All values below are estimates from a machine-learned model of what the named method would give, not calculations or measurements. Some random noise has been added.

According to ML-predicted r2SCAN, the interfacial segregation energy (energy at the preferred interface site, taking the semiconductor interior as zero) for one chlorine atom in an interstitial position at the interface that SiGe (110) forms with antimony (remark: an idealized interface) equals -3.3 eV.
In ML-predicted r2SCAN, the segregation energy per dopant atom associated with phosphorus on a host lattice site at the interface between a-Ga₂O₃ and Si₃Ge (001) (remark: an idealized interface; a learned potential made the glass) is -0.9 eV.
Evaluating the segregation energy (minimum dopant energy over interface sites minus its energy within the semiconductor) for substitutional zinc on the Si site at the plane of contact between a-Ho₂Si₂O₇ and silicon (001) (remark: an idealized interface; a learned potential made the glass) with ML-predicted r2SCAN gives about -0.5 eV.
System: the ytterbium/germanium (110) heterointerface hosting one antimony atom in place of a host Ge atom (remark: an idealized interface); functional: ML-predicted r2SCAN; interfacial segregation energy (energy at the preferred interface site, taking the semiconductor interior as zero): -1.55 eV.
The table lists the ML-predicted r2SCAN segregation energy (best interface site versus semiconductor bulk, negative values favour pile-up) for the As_Si substitutional defect at the boundary between silicon (111) and a film of yttrium diboride (remark: an idealized interface) as -0.8 eV.
ML-predicted r2SCAN puts the bulk-to-interface segregation energy for titanium on SiGe (001) with the nickel interstitial at the interface (remark: an idealized interface) at -2.15 eV.
Checked the ML-predicted r2SCAN best-site segregation energy (interface minus semiconductor interior) for an interstitial sulfur atom at an interface site in the chromium/silicon (111) stack (remark: an idealized interface) and got about -1.73 eV.
The ML-predicted r2SCAN functional places the interfacial dopant segregation energy for substitutional arsenic where lutetium meets SiGe (001) (remark: an idealized interface) at -1.8 eV.
Next is an interstitial oxygen atom sitting between the YPd₃ film and the silicon (001) surface (remark: an idealized interface), where ML-predicted r2SCAN puts the bulk-to-interface transfer energy (dopant energy at the best interface site minus that in the semiconductor) at about -0.10 eV.
In ML-predicted r2SCAN, the interface segregation energy associated with palladium at an interstitial site at an interface site in the CaBi₂/silicon (001) stack (remark: an idealized interface) is -1.2 eV.
Applied to sodium at an interstitial site at the interface between palladium (fcc) and silicon (111) (remark: an idealized interface), ML-predicted r2SCAN gives the dopant segregation energy (best interface site relative to the semiconductor interior, negative if the interface is preferred) as -1.88 eV.
With the ML-predicted r2SCAN functional, the segregation energy (dopant energy at the best interface site minus that inside the semiconductor) for an extra tantalum atom between lattice sites at the interface of silicon (001) with an overlayer of TaMoN (remark: an idealized interface) works out to about -3.2 eV.
The ML-predicted r2SCAN functional places the interface segregation energy (lowest-energy interface site minus semiconductor bulk site) for interstitial palladium at the interface between lithium (bcc) and silicon (001) (remark: an idealized interface) at about -2.0 eV.
The best-site segregation energy obtained with ML-predicted r2SCAN for a substitutional arsenic atom sitting between the a-Lu₀.₈Nb₀.₂O₁.₇ film and the germanium (001) surface (remark: an idealized interface; a learned potential made the glass) is -0.56 eV.
Q: What is the ML-predicted r2SCAN dopant segregation energy for a substitutional sulfur atom placed at the europium (bcc)-on-germanium (001) interface (remark: an idealized interface)? A: -5.19 eV.
